According to ML-r2SCAN+rVV10, the TiS3(001) (P21/m)/Ca2ZnN2(001) (I4/mmm) interface (remark: this method failed a lab check) has an ideal work of separation of 0.78 J m⁻².
At the ML-r2SCAN+rVV10 level, monolayer PtSe2 in contact with Ga(010) shows an unrelaxed W_sep of 0.87 J m⁻².